Estimated by a model fitted to DFT

With ML-estimated r2SCAN, we obtain for interstitial Mo, q = +2 in SiC in P63mc (4H) a migration barrier of 2.98 eV.

Calculations on the interstitial Al atom carrying total charge +3 in silicon with surrogate HSE06 yield an energy barrier for diffusion (excluding formation) of 1.07 eV.

Calculations on diffusing I interstitials with charge +1 in GeO2 in P3121 (α-quartz) with surrogate HSE06 yield an activation energy for migration of 0.88 eV.

Calculations on interstitially diffusing Mo carrying total charge +1 in GaSb (zinc-blende) with ML-estimated r2SCAN yield a migration barrier of 0.81 eV.

With ML-r2SCAN, we obtain for Cl on the N site paired with a N vacancy in ZrN (rock-salt) a migration barrier of 3.64 eV.

Calculations on interstitial vanadium diffusion in Ge (neutral charge state) with ML-predicted hybrid DFT (HSE06) yield a migration barrier of 0.86 eV.

Calculations on mobile interstitial Mn carrying total charge +2 in α-Al2O3 with ML-estimated r2SCAN yield a migration barrier of 3.51 eV.